According to ML-r²SCAN+rVV10 with HSE06 band edges, Pt3Sn(111)/ML MoS2 (remark: this method failed a lab check) has an electron barrier of 0.7 eV.
At the ML-HSE06 level, sodium cesium aluminum hydride (Na2CsAlH6) [#14] shows an estimated band gap of 3.8 eV.
At the ML-r²SCAN level, the (0001) surface of YGaTeO6 [P-31c] shows a surface energy of 1.4 J/m².
According to ML-HSE06, a-Ge22As3Te65S10 (remark: a learned potential made the glass) has an estimated gap without tail states of 1.4 eV.
At the ML-RPBE level, the (21-30) face of magnesium zinc oxide (MgZnO2) [#194] shows an adsorption energy of O by RPBE of 2.5 eV.
According to ML-r²SCAN with HSE06 band edges, P_Gd in gadolinium sulfide (Gd10S19) [#86] (under the most favorable growth conditions for the defect) (remark: further charges may be stable) has a formation energy with Fermi level in mid gap of 1.4 eV.
According to ML-r²SCAN, yttrium iridium silicide (Y3IrSi2) [#63] has an estimated band gap of 0.0 eV.
At the ML-r²SCAN and r²SCAN+rVV10 level, SrLiLu2S8F2 [I222] shows an electronic permittivity of 4.8.
At the ML-r²SCAN level, TaPd3 [I4/mmm] shows a plasma frequency of 4.5 eV.
At the ML-r²SCAN level, an amorphous SiO2/HfO2 gate stack with 75% Tc–25% Cs oxide dipole layer (remark: a learned potential made the glass; this method failed a lab check; the HfO2 is largely crystalline) shows a threshold shift of -0.84 V.
According to ML-r²SCAN, the (100) surface of Si3B10C [Cm] (from the bulk band edges) has an ionization potential of 5.7 eV.
At the ML-r²SCAN+rVV10 level, NaLiSiGeF10 [#88] shows an estimated band gap of 7.3 eV.
At the ML-RPBE level, the (110) surface of Co2CuSn [Fm-3m] shows an adsorption energy of H by RPBE of -0.6 eV.
According to ML-r²SCAN+rVV10 with HSE06 band edges, Te_Sb in SrSb2F12 [#2] (remark: further charges may be stable) has a transition level above valence band (0/-1) of 5.3 eV.
At the ML-r²SCAN level, ZnCoSn4 [I422] shows a plasma frequency of 4.2 eV.
At the ML-r²SCAN level, Va_Fe⁰ in Fe-Co-Pd compound FeCoPd [#99] (Fe-rich) shows a defect formation energy of 1.7 eV.
According to ML-r²SCAN, quasi-harmonic to first order, Sc4C3 [I-43d] has a mean linear thermal expansion at 300 K by r2SCAN of 9 10⁻⁶/K.
At the ML-r²SCAN with HSE06 band edges level, the Zr3Co/Ge(111) metal-semiconductor junction (remark: this method failed a lab check) shows an electron barrier of 0.5 eV.
According to ML-r²SCAN+rVV10, tetragonal Ba2SnO4(001) covered by rhombohedral perovskite CsGeI3(11-20) (remark: this method failed a lab check) has a work of separation of 0.2 J/m².
At the ML-r²SCAN with HSE06's shift level, amorphous 47MgO·43.7SrO·9.3B2O3 (remark: a learned potential made the glass; this method failed a lab check) shows an estimated Tauc gap of 4.6 eV.
According to ML-r²SCAN+rVV10, Y6Co2Bi [Immm] has a shear modulus of 31 GPa.
According to ML-r²SCAN, V3Ti on amorphous Al2O3 (remark: a learned potential made the glass; this method failed a lab check) has an effective work function of 3.8 eV.
According to ML-r²SCAN, Va_O⁰ in lithium perrhenate (LiReO4) [#88] (O-rich) has a defect formation energy of 4.0 eV.
At the ML-r²SCAN level, radium aluminum fluoride (RaAlF5) [#63] shows a mean electron mass of 0.5 electron masses.
According to ML-r²SCAN, ScLi2Ge [Fm-3m] has a shear modulus of 41 GPa.
At the ML-r²SCAN level, LiBe4BN4 [R-3m] shows a hole mass of 1.2 m_e.
According to ML-HSE06, a-Ge18As26Sb7Se49 (remark: a learned potential made the glass) has an estimated gap without tail states of 2.0 eV.
According to ML-r²SCAN, the (221) surface of SrAl2ThO6 [P4/nbm] has an ionization potential of 6.1 eV.
According to ML-r²SCAN, MgZn2CrP4 [I-42m] has an energy of formation of -0.3 eV per atom.
At the ML-r²SCAN level, the (310) face of Au-Pd compound AuPd [#63] shows a work function of 5.3 eV.
At the ML-r²SCAN+rVV10 with HSE06 band edges level, cubic InAs(100) with a cubic LaTe(100) overlayer (remark: this method failed a lab check) shows an electron barrier of -0.6 eV.
According to ML-r²SCAN on a learned potential's paths, migration of the N vacancy in Hf2Zr3Ti3C4N4 [#221] (path: the easiest) has a migration barrier of 3.8 eV.